the β-AlxIn1−xGaO3 (x = 0.75)/β-(AlxGa1−x)2O3 (x = 0.75) heterojunction on a (001) β-Ga2O3 substrate was studied in an ML model of a dielectric-dependent hybrid with spin–orbit coupling (remark: this method failed a lab check), where its electron barrier from the first layer into the second equals 0.82 eV.